These calculated values have been blurred a little, so none is exact

Q: What does approximate HSE06 hybrid DFT give for interstitial Ga diffusion in hexagonal lanthanum sesquioxide (charge state +1)?
A: The migration barrier (within the (0 0 1) plane) is 1.75 eV.

Q: What does approximate r2SCAN meta-GGA give for vanadium migration by the interstitial mechanism in InP [F-43m] (zinc-blende, charge +3, unpaired electrons: 2) (remark: The program warned of excitonic_instability at the lowest form or on the highest hop, so an electronic state may not be the lowest)?
A: The migration barrier (in all three dimensions) is 1.08 eV.